Estimates, from a fitted model

Table 1. Selected properties of B4F18MgPd2. ML-estimated compression modulus: 20.7 GPa
Table 1. Selected properties of CeS3Sr (Pnma, No. 62). ML-estimated compression modulus: 57 GPa
Table 1. Selected properties of Ba2Cl6CrRh. ML-estimated compression modulus: 30.1 GPa
Table 1. Selected properties of CPZn. ML-estimated compression modulus: 35.2 GPa
Table 1. Selected properties of Ce2Se5Sn. ML-estimated compression modulus: 62 GPa
Table 1. Selected properties of scandium dioxide. ML-estimated compression modulus: 191 GPa
Table 1. Selected properties of Cd0.11Nb0.89. ML-estimated compression modulus: 176 GPa
Table 1. Selected properties of SrBi4Se7. ML-estimated compression modulus: 37.3 GPa